crystal & method & remark & Young's modulus (Y) [GPa] \\
\hline
a-Si₀.₅₉Al₀.₂₈B₀.₁₃O₁.₄₉N₀.₂₀₃ & ML-r2SCAN+rVV10 & a learned potential made the glass & 88 \\
a-Zr₀.₅₃Si₀.₄₃Mg₀.₀₄O₁.₃₇₇N₀.₃₈₈ & ML-r2SCAN+rVV10 & a learned potential made the glass & 122 \\